Machine-learning estimates, not calculations

- hexagonal YGa₂ (101̄1)/monoclinic Pd₇Se₂ (101̄) junction: ML-predicted r2SCAN+rVV10 work of separation per unit area 3 J m-2
- tetragonal SnO₂ (101)/orthorhombic GeSe (100) junction: ML-predicted r2SCAN+rVV10 work of separation per unit area 0.7 J m-2
- L21 Co₂FeAl (111)/fcc Ag (111) junction: ML-predicted r2SCAN+rVV10 work of separation per unit area 2.6 J m-2
- TaN (101̄0) (P6̄2m)/orthorhombic Gd₃GaO₆ (110) junction: ML-predicted r2SCAN+rVV10 (remark: this method failed a lab check: work of separation) work of separation per unit area 2.5 J m-2